Surrogate-model predictions

The Ni interstitial and Zr at a site normally held by C side by side in diamond was studied in estimated HSE06, where its binding energy (positive if they attract) (Zr_C(0) + Ni_i(0) → Zr_C–Ni_i(0)) equals 0.91 eV. Within estimated HSE06, a nearest-neighbor pair of an extra, interstitial potassium atom and fluorine on the oxygen site in α-Al2O3 (remark: shallow levels aren't counted) is found to have a thermodynamic charge transition level (+2/0) from the valence band of 6.64 eV.